Estimated by a model fitted to DFT

We ran ML-estimated HSE on C on Hf's site next to interstitial Li in monoclinic HfO2 (P21/c) (remark: shallow levels aren't counted) and found that its (−/3−) transition level below the conduction band is 1.1 eV.
When a Ta_Ga-V_Ga pair in ZB GaAs is calculated with estimated HSE (remark: shallow levels aren't counted), the (−/2−) double acceptor level below the conduction band is 0.18 eV.
We ran estimated HSE on a Sn_Si-H_i pair in Si2N2O (Cmc2_1) (remark: shallow levels aren't counted) and found that its (+/−) transition level below the conduction band is 3.32 eV.
We ran estimated HSE on interstitial Cl next to interstitial K in 4H-SiC (P63mc) (remark: shallow levels aren't counted) and found that its (2+/0) transition level below the conduction band is 1.2 eV.
We ran ML-estimated HSE on a Sn_Ga-Ni_i pair in beta-Ga2O3 (remark: shallow levels aren't counted) and found that its (3+/2+) triple donor level below the conduction band is 2.14 eV.
We ran estimated HSE on P on Zn's site next to interstitial Na in ZnTe (F-43m) (remark: shallow levels aren't counted) and found that its (2+/0) transition level below the conduction band is 1.43 eV.
We ran ML-predicted HSE on a N_O-Sr_Hf pair in zircon-type HfSiO4 (remark: shallow levels aren't counted) and found that its (−/2−) double acceptor level below the conduction band is 4.6 eV.
We ran ML-HSE on a P_N-Fe_i pair in wurtzite GaN (remark: shallow levels aren't counted) and found that its (+/0) donor level below the conduction band is 0.53 eV.
When a Be_Al-Si_Al pair in alpha-Al2O3 is calculated with ML-estimated HSE (remark: shallow levels aren't counted), the (+/0) donor level below the conduction band is 7.33 eV.
We ran estimated HSE on a Na_Mo-V_S pair in molybdenite (MoS2) (P6_3/mmc) (remark: shallow levels aren't counted) and found that its (0/−) acceptor level below the conduction band is 1.3 eV.
We ran ML-estimated HSE on a F_i-O_i pair in bixbyite In2O3 (Ia-3) (remark: shallow levels aren't counted) and found that its (+/0) donor level below the conduction band is 1.57 eV.
We ran ML-predicted HSE on a Be_Zr-Si_Zr pair in monoclinic ZrO2 (P2_1/c) (remark: shallow levels aren't counted) and found that its (3−/4−) transition level below the conduction band is 0.01 eV.
We ran ML-estimated HSE on an Ag_Ge-Ga_Ge pair in hexagonal GeO2 (remark: shallow levels aren't counted) and found that its (0/−) acceptor level below the conduction band is 3.74 eV.
We ran surrogate HSE on Ca on Si's site next to Mg on Si's site in diamond cubic Si (Fd-3m) (remark: shallow levels aren't counted) and found that its (−/2−) double acceptor level below the conduction band is 0.05 eV.